# Output of a DFT surrogate for known or invented materials (not first-principles results)

When Cd2OSe in I-42d is calculated with ML-DFT-r2SCAN, the r2SCAN electronic dielectric constant is 7.48.